Compound & Theory & Remark & Work of separation [J m⁻²] \\
\hline
Mo$_{2}$C(111) with a Ni(111) overlayer & ML-r²SCAN+rVV10 & this method failed a lab check & 3.81 \\